Surrogate-model predictions

At the surrogate HSE06 level, La on Al's site next to Li on Al's site in wurtzite AlN (space group P63mc) shows a binding energy (positive if they attract) (La_Al(0) + Li_Al(0) → La_Al–Li_Al(0)) of 0.86 eV.
At the estimated HSE06 level, the N_Si substitutional defect paired with S substituting for C at nearest-neighbour distance in 4H-SiC shows a binding energy (positive if they attract) (N_Si(-1) + S_C(+1) → N_Si–S_C(0)) of 2.87 eV.